Surrogate-model predictions

surrogate hybrid DFT (HSE06) run on HfO2 (space group Pca21), Lu on Hf's site next to Sc on Hf's site (remark: shallow levels aren't counted) finished: (2+/1+) CTL above the VBM = 0.41 eV